| formula | symmetry | functional | luminous transmittance of a 10 nm thick film [%] |
|---|---|---|---|
| hexagonal intermetallic La2MgIn3 | P6_3/mmc | ML-r2SCAN | 20 |